Machine-learning estimates, not calculations

| Compound | Symmetry | Case | Functional | Result |
|---|---|---|---|---|
| o-hafnium oxide | Pca21 | Cd_Hf–Y_Hf center | estimated hybrid DFT (HSE06) | binding energy (energy cost of separating the pair) for Cd_Hf (q = +1) + Y_Hf (q = 0) → (Cd_Hf-Y_Hf) (q = +1) 0.73 eV |
| wurtzite gallium nitride | P63mc | Li_i–N_i center | ML-predicted hybrid DFT (HSE06) | binding energy (energy cost of separating the pair) for Li_i (q = +1) + N_i (q = 0) → (Li_i-N_i) (q = +1) 0.52 eV |